Surrogate-model predictions

Formula; Space group; Case; Functional; Result
ZnTe; -; nearest-neighbor Zr(Zn)–Sn(Zn) pair; surrogate HSE06; Eb (Sn(Zn)•• + Zr(Zn)•• -> (Sn(Zn)–Zr(Zn))••••, energy cost of separating the pair) -1.09 eV
monoclinic ZrO2; P21/c; Fe on Zr's site next to interstitial H; ML-estimated HSE06; Eb (neutral defects, energy cost of separating the pair) 4.3 eV